Surrogate-model predictions

Calculations on Cl on O's site next to Sn on Al's site in alpha-Al2O3 in R-3c with ML-estimated HSE yield a binding energy (positive if they attract) (Cl_O(-1) + Sn_Al(-1) → Cl_O–Sn_Al(-2)) of 1.06 eV.
Calculations on the complex formed by a potassium interstitial defect and a scandium-on-hafnium substitution in baddeleyite-type HfO₂ with ML-estimated HSE yield a binding energy (positive if they attract) (Fermi level at the host's own trapped hole's level) of 0.2 eV.